Estimates for ideal, clean interfaces

| Compound | Theory | Remark | Work of interfacial separation [J/m²] |
|---|---|---|---|
| MgB2(10-11) on a Bi2Te3(0001) substrate | estimated r²SCAN+rVV10 | this method failed a lab check: work of separation | 0.66 |
| Cu3Au(100) on a MgS(100) substrate | estimated r²SCAN+rVV10 | this method failed a lab check: work of separation | 1.09 |
| monoclinic MoO2(100) on a LuPd(111) substrate | estimated r²SCAN+rVV10 | - | 2.39 |
| R-3m Ba3V2O8(01-12) on I-42d CuInS2(110) | estimated r²SCAN+rVV10 | - | 0.85 |